These calculated values have been blurred a little, so none is exact

Within approximate DFT-HSE06, a F_O-F_O pair in rocksalt MgO is found to have a pairing energy (> 0 is attractive) for neutral defects of 0.46 eV.
Within approximate DFT-r2SCAN, As interstitial migration in fluorite-type CaF2 (#225) (q=+3) (remark: 3 of the search's elastic bands or relaxations gave no result, which could hide a lower path; r2SCAN's barrier changed by -0.37 eV from the smaller supercell to the larger, so it may not be converged in the cell's size; The lowest form's or the saddle's largest moves, in the smaller cell and then in HSE06, add up to over 0.8 Å, so HSE06's value is less sure) is found to have an energy barrier for three-dimensional migration of 2.37 eV.
Within approximate DFT-HSE06, a La_Zr-Ca_Zr pair in monoclinic ZrO2 (#14) (remark: the host may rearrange around Ca_Zr–La_Zr(0); the host may rearrange around Ca_Zr(0)) is found to have a pairing energy (> 0 is attractive) for neutral defects of 0.71 eV.
Within approximate DFT-HSE06, Te on As's site next to interstitial H in CuAu-I ordered InGaAs2 (P-4m2) (an ordered alloy) is found to have a pairing energy (> 0 is attractive) for (Te_As–H_i)^{2+} formed from Te_As^{+} + H_i^{+} of -0.74 eV.
Cu migration by the interstitial mechanism in AlAs (F-43m) (zinc-blende, charge +1) was studied in approximate DFT-HSE06, where its energy barrier for three-dimensional migration equals 0.48 eV.
Mg on B's site next to N on B's site in h-BN (P63/mmc) was studied in approximate DFT-HSE06, where its pairing energy (> 0 is attractive) for (Mg_B–N_B)^{-} formed from Mg_B^{-} + N_B^{0} equals 0.67 eV.
Within approximate DFT-HSE06, a Ti_Hf-N_O pair in monoclinic HfO2 (remark: the host may rearrange around N_O–Ti_Hf(+5)) is found to have a transition level ε(5+/3+) measured from the VBM of 1.04 eV.
Within approximate DFT-HSE06, a P_Si-C_Si pair in 4H-SiC is found to have a pairing energy (> 0 is attractive) for (C_Si–P_Si)^{-} formed from C_Si^{0} + P_Si^{+} + 2 e⁻ of 0.3 eV.
Within approximate DFT-HSE06, Ga on Hf's site next to Sr on Hf's site in HfZrO4 (Pc) (an ordered alloy) (remark: the host may rearrange around Ga_Hf–Sr_Hf(0)) is found to have a pairing energy (> 0 is attractive) for neutral defects of 1.17 eV.
Within approximate DFT-HSE06, an Y_La-Al_La pair in hexagonal La2O3 (remark: a level of Y_La(-1) may be missing) is found to have a pairing energy (> 0 is attractive) for Fermi energy at the conduction band edge of -0.3 eV.
Within approximate DFT-HSE06, Nb on Sn's site next to a vacancy of Sn in rutile SnO2 (P42/mnm) (remark: Nb_Sn–v_Sn can rearrange into a lower defect; v_Sn(-4) may not be converged; v_Sn can rearrange into a lower defect) is found to have a pairing energy (> 0 is attractive) for (Nb_Sn–V_Sn)^{3-} formed from Nb_Sn^{+} + V_Sn^{4-} of 3.26 eV.
Within approximate DFT-HSE06, Ca on Al's site next to interstitial Cu in alpha-Al2O3 (R-3c) is found to have a pairing energy (> 0 is attractive) for (Ca_Al–Cu_i)^{+} formed from Ca_Al^{-} + Cu_i^{2+} of 0.78 eV.
Within approximate DFT-r2SCAN, migration of the C_O–V_O pair in bixbyite Y2O3 (#206) (q=0) is found to have an energy barrier for three-dimensional migration of 2.47 eV.
Be on Ga's site next to Si on As's site in zinc-blende GaAs (F-43m) was studied in approximate DFT-HSE06, where its pairing energy (> 0 is attractive) for (Be_Ga–Si_As)^{0} formed from Be_Ga^{-} + Si_As^{-} + 2 h⁺ equals -0.12 eV.
Within approximate DFT-r2SCAN, Na interstitial migration in zincblende ZnTe (#216) (q=+1) is found to have an energy barrier for three-dimensional migration of 0.44 eV.
In migration by the interstitial mechanism in Ga2O3 (C2/m) (β-phase, charge +3) was studied in approximate DFT-r2SCAN (remark: In r2SCAN a form with the displaced host atom further from the guest, or the host further rearranged, lies up to 0.2 eV below the lowest compact form), where its [0 1 0] migration barrier equals 1.32 eV.
Within approximate DFT-HSE06, a V_Si-P_Si pair in alpha-quartz SiO2 (#154) (remark: P_Si–v_Si(-1) has rearranged away from the named sites; the host may rearrange around P_Si–v_Si(-1); P_Si–v_Si(-3) may not be converged) is found to have a transition level ε(-/3-) measured from the VBM of 4.85 eV.
In on Zn's site next to Li on Zn's site in zinc-blende ZnSe (F-43m) was studied in approximate DFT-HSE06, where its pairing energy (> 0 is attractive) for (In_Zn–Li_Zn)^{0} formed from In_Zn^{+} + Li_Zn^{-} equals 0.76 eV.
A Te_Si-Pt_Si pair in c-Si was studied in approximate DFT-HSE06 (remark: at or just beyond a band edge in HSE06), where its transition level ε(0/-) measured from the VBM equals 1.11 eV.
A Sn_C-O_C pair in C (#227) was studied in approximate DFT-HSE06, where its pairing energy (> 0 is attractive) for (O_C–Sn_C)^{+} formed from O_C^{+} + Sn_C^{0} equals 2.86 eV.
S on N's site next to a vacancy of Ga in wurtzite GaN (P63mc) was studied in approximate DFT-HSE06 (remark: S_N–v_Ga can rearrange into a lower defect), where its pairing energy (> 0 is attractive) for (S_N–V_Ga)^{+} formed from S_N^{+} + V_Ga^{0} equals 1.86 eV.
Ti interstitial migration in zincblende BAs (#216) (q=0, unpaired electrons: 2) was studied in approximate DFT-r2SCAN, where its energy barrier for three-dimensional migration equals 2.91 eV.
P on Si's site next to P on Si's site in beta-Si3N4 (P63/m) was studied in approximate DFT-HSE06 (remark: some electrons of P_Si–P_Si(-4) may be the host's own; P_Si–P_Si(-4) may not be converged; some electrons of P_Si(-3) may be the host's own), where its pairing energy (> 0 is attractive) for (P_Si–P_Si)^{4-} formed from P_Si^{3-} + P_Si^{-} equals -0.29 eV.
S on Ge's site next to Si on Ge's site in diamond-cubic Ge (Fd-3m) was studied in approximate DFT-HSE06, where its transition level ε(2+/+) measured down from the CBM equals 0.67 eV.
Ga on Zn's site next to Mg on Zn's site in wurtzite ZnO (P63mc) was studied in approximate DFT-HSE06, where its pairing energy (> 0 is attractive) for Fermi energy at mid-gap equals -0.35 eV.
Mo interstitial migration in rutile GeO2 (#136) (q=+5, unpaired electrons: 1) was studied in approximate DFT-r2SCAN (remark: r2SCAN's barrier changed by +0.49 eV from the smaller supercell to the larger, so it may not be converged in the cell's size), where its [0 1 0] migration barrier equals 2.7 eV.
A Ge_In-Al_In pair in cubic In2O3 was studied in approximate DFT-HSE06, where its pairing energy (> 0 is attractive) for neutral defects equals 0.09 eV.
Within approximate DFT-HSE06, Ge on Al's site next to Li on Al's site in wurtzite AlN (P63mc) (remark: at or just beyond a band edge in HSE06) is found to have a transition level ε(-/3-) measured from the VBM of 4.92 eV.
Migration of the Co_Ta–V_Ta pair in WC-type TaN (#187) was studied in approximate DFT-r2SCAN, where its (0 0 1) in-plane migration barrier equals 2.73 eV.
A Mg_Sc-F_O pair in bixbyite Sc2O3 was studied in approximate DFT-HSE06, where its transition level ε(+/0) measured from the VBM equals 0.49 eV.